Rough figures, taken from calculations and perturbed at random.

For the upper bound on the migration barrier (in all three dimensions) for Hf interstitial migration in aluminum(III) oxide (C2/m, θ-phase, q = +4) (remark: The lowest form distorts the whole of the smaller supercell, so paths through it had only the larger one's lighter search; In r2SCAN a form with the displaced host atom further from the guest, or the host further rearranged, lies up to 0.3 eV below the lowest compact form), the approximate r²SCAN value is 3.1 eV.
Checked the approximate r²SCAN upper bound on the migration barrier (in all three dimensions) for Cu interstitial migration in hafnium zirconate (Pc, ordered ferroelectric, q = +2, unpaired electrons: 1) and got 4.14 eV.
Approximate r²SCAN | Zn interstitial migration in zirconium(IV) oxide (P42/nmc, tetragonal, q = 0) (remark: The r2SCAN search in the smaller supercell gave a path whose top lies 0.3 eV above this path's highest saddle in that same cell; With this defect the whole of the smaller supercell can distort from the tetragonal structure, and fall in r2SCAN by 1.5 eV; The lowest form's or the saddle's largest moves, in the smaller cell and then in HSE06, add up to over 0.8 Å, so HSE06's value is less sure) | upper bound on the migration barrier (in all three dimensions) | about 1.85 eV
Using approximate r²SCAN, we find that the upper bound on the migration barrier (in all three dimensions) for N interstitial migration in titanium(IV) oxide (I41/amd, anatase, q = -1) is about 2.73 eV.
